Estimates for ideal, clean interfaces

| Formula | Method | Remark | Work of separation W_sep [J/m²] |
|---|---|---|---|
| P-6m2 GaSe(0001) on top of I41/amd HfSiO4(101) | surrogate r2SCAN+rVV10 | - | 0.46 |
| Fm-3m Pt(111) on top of Fm-3m Cs2SnCl6(110) | surrogate r2SCAN+rVV10 | this method failed a lab check: work of separation | 0.48 |
| Pm-3m MgAu(111) on Fm-3m ScAs(100) | surrogate r2SCAN+rVV10 | - | 1.34 |
| P63/mcm Hf5Si3(10-10) on top of Pm-3m RuAl(110) | surrogate r2SCAN+rVV10 | - | 4.57 |
| Pm-3m MgAu(110) on top of I4/mcm W5Si3(100) | surrogate r2SCAN+rVV10 | - | 2.02 |
| I4/mcm Ta2Ni(110) on top of P6322 Ni3N(10-11) | surrogate r2SCAN+rVV10 | - | 5.52 |
| I4/mmm K2HgO2(001) on top of Pnma BaCeO3(010) | surrogate r2SCAN+rVV10 | - | 0.83 |
| P42/mnm SnO2(100) on top of F-43m YNiBi(110) | surrogate r2SCAN+rVV10 | - | 1.79 |
| Pnnm CaBr2(110) on top of P41212 TeO2(101) | surrogate r2SCAN+rVV10 | - | 0.26 |
| F-43m AlAs(111)A on P-3m1 Pr2O3(0001) | surrogate r2SCAN+rVV10 | - | 1.77 |
| R-3m RbHoSe2(10-11) on Fm-3m NaH(100) | surrogate r2SCAN+rVV10 | - | 0.23 |
| F-43m ScNiBi(110) on top of Pnma LaCrO3(100) | surrogate r2SCAN+rVV10 | - | 1.82 |
| I41/a BaWO4(001) on R-3c Fe2O3(10-11) | surrogate r2SCAN+rVV10 | - | 0.95 |
| Im-3m K(100) on top of I41md TaAs(103) | surrogate r2SCAN+rVV10 | - | 0.97 |
| Fm-3m HfN(100) on Fm-3m Cs2ZrCl6(100) | surrogate r2SCAN+rVV10 | this method failed a lab check: work of separation | 0.34 |
| P63/mmc AlTi4N3(0001) on P4bm Ba2TiSi2O8(110) | surrogate r2SCAN+rVV10 | this method failed a lab check: work of separation | 2.24 |
| Pnma Cr3C(011) on Fm-3m La(100) | surrogate r2SCAN+rVV10 | - | 3.37 |
| P4/mmm NbRu(111) on P63/mmc AuSn(10-11) | surrogate r2SCAN+rVV10 | - | 3.35 |
| Fm-3m ThN(100) on Fm-3m LaMg3(110) | surrogate r2SCAN+rVV10 | - | 1.46 |
| Fm-3m TaC(100) on top of Fd-3m LaNi2(100) | surrogate r2SCAN+rVV10 | - | 2.82 |
| I4/mmm Ca4Sb2O(001) on top of I-4 ZnGa2S4(100) | surrogate r2SCAN+rVV10 | - | 0.36 |
| Fm-3m CaF2(110) on F-43m YNiSb(110) | surrogate r2SCAN+rVV10 | - | 0.9 |
| Pnma LaYO3(001) on top of Cmme Pb2OClF(001) | surrogate r2SCAN+rVV10 | - | 0.95 |
| Fm-3m Au(110) on R-3 BaSnF6(11-20) | surrogate r2SCAN+rVV10 | this method failed a lab check: work of separation | 0.42 |